Formula  Symmetry  Case  Theory  Remark  Result
trigonal AgCo₂F₅  P3̄  -  ML-DFT-r2SCAN  without LO-TO splitting  top optical phonon 459 cm⁻¹
AlSb/AlAs₁₋ₓSbₓ (x = 0.5) interface, coherently strained to (001)-oriented InAs  -  -  ML-HSE06 + SOC  this method failed a lab check  electron barrier from the first layer into the second -0.31 eV
film of Zr₃Ga₂ on CdZnTe₂(001)  -  -  ML-DFT-r2SCAN  -  interface energy 0.02 J/m²
tetragonal HfN₃V₂  I4/mmm  -  ML-DFT-r2SCAN  -  bulk modulus 254 GPa
aluminum-hydrogen glass (79 at.% Al and 21 at.% H, density 2.329 g/cm³)  -  -  ML-r²SCAN+rVV10  a learned potential made the glass  formation energy 0.10 eV/atom
monoclinic Ag₅CdMn₄Rb₅Se₁₀  Cm  -  ML-DFT-HSE06  -  predicted band gap 1.89 eV
cubic Ba₄NiTe₁₀Ti₂  F4̄3m  -  ML-GW (G0W0@r²SCAN)  -  predicted band gap 0.60 eV
orthorhombic AgF₆Pt(201) surface  Pnma  -  ML-r²SCAN+U+rVV10  -  surface energy 0.39 J/m²
hexagonal Fe₆Ge₃Sm₂(303̄1) surface  P6̄2m  -  ML-DFT-r2SCAN  -  work function 3.75 eV
crystalline Ga₃AlN₄ gate electrode on a-SiO₂  -  -  ML-DFT-r2SCAN  a learned potential made the glass  unrelaxed work of separation 1.24 J/m²
orthorhombic InO₄Tc(110) surface  Cmmm  from the bulk band edges  ML-DFT-HSE06  -  ionization potential 7.07 eV
orthorhombic HfO(NO₃)₂ (hafnium oxynitrate)  Immm  hafnium self-interstitial (Hfᵢ)  ML-r²SCAN with HSE06 band edges  further charges may be stable  transition level above valence band (+1/0) 3.35 eV